double perovskite Sr2YbIrO6(110) slab by ML-r²SCAN → surface energy 1.3 J/m²
Li12 Mg1 Pd16 Pt3(001) slab (space group P4_122) by ML-r²SCAN → surface energy 1.3 J/m²
Al3 Pt2 Sr2(20-1) slab (space group C2/m) by ML-r²SCAN → surface energy 0.9 J/m²
Al1 Fr1 Se2(001) slab (space group I-42d) by ML-r2SCAN+rVV10 → surface energy 0.5 J/m²